BaNi$_2$Sn$_2$ (Cmcm); ML-r2SCAN (remark: probably metallic, and in good metals electrons carry most of the heat); theoretical minimum κ$_L$ 0.518 W/(m K)
Mg3In2N4 (C2/c); ML-r2SCAN; theoretical minimum κ$_L$ 1.30 W/(m K)
SbZrRuRh (P4mm); ML-r2SCAN (remark: probably metallic, and in good metals electrons carry most of the heat); theoretical minimum κ$_L$ 0.793 W/(m K)
MgRh$_2$B (P4/mmm); ML-r2SCAN (remark: probably metallic, and in good metals electrons carry most of the heat); theoretical minimum κ$_L$ 1.32 W/(m K)
Sc2Bi4S9 (P-3c1); ML-r2SCAN+rVV10; theoretical minimum κ$_L$ 0.537 W/(m K)
Nb$_2$RhCu (P4/mmm); ML-r2SCAN (remark: probably metallic, and in good metals electrons carry most of the heat); theoretical minimum κ$_L$ 0.98 W/(m K)
La$_4$CAs (Imma); ML-r2SCAN (remark: probably metallic, and in good metals electrons carry most of the heat); theoretical minimum κ$_L$ 0.386 W/(m K)
ZnAl$_2$O$_2$Se$_2$ (P1); ML-r2SCAN+rVV10; theoretical minimum κ$_L$ 0.94 W/(m K)
TaRhMo (Cmcm); ML-r2SCAN (remark: probably metallic, and in good metals electrons carry most of the heat); theoretical minimum κ$_L$ 0.98 W/(m K)
Be$_4$SbP$_7$N$_{16}$ (P1); ML-r2SCAN+rVV10; theoretical minimum κ$_L$ 2.45 W/(m K)
Hf$_4$MnZn$_3$ (P4/mmm); ML-r2SCAN (remark: probably metallic, and in good metals electrons carry most of the heat); theoretical minimum κ$_L$ 0.754 W/(m K)
Ba$_2$MgHf$_2$O$_7$ (P$\bar{4}$2$_1$m); ML-r2SCAN; theoretical minimum κ$_L$ 1.04 W/(m K)
V$_6$CrSi (Pm$\bar{3}$); ML-r2SCAN (remark: probably metallic, and in good metals electrons carry most of the heat); theoretical minimum κ$_L$ 1.55 W/(m K)
Ta$_6$Ru$_5$Rh (C2/m); ML-r2SCAN (remark: probably metallic, and in good metals electrons carry most of the heat); theoretical minimum κ$_L$ 0.92 W/(m K)
La$_2$NaNi$_3$As$_4$ (P$\bar{4}$m2); ML-r2SCAN (remark: probably metallic, and in good metals electrons carry most of the heat); theoretical minimum κ$_L$ 0.783 W/(m K)
Ni$_4$Co (R$\bar{3}$m); ML-r2SCAN (remark: probably metallic, and in good metals electrons carry most of the heat); theoretical minimum κ$_L$ 1.51 W/(m K)